CuGaSe<sub>2</sub>(101) (I-42d) covered by KLaO<sub>2</sub>(10-14) (R-3m) | ML-r2SCAN+rVV10 with HSE06 band edges | E<sub>v</sub>(film) - E<sub>v</sub>(substrate) -0.89 eV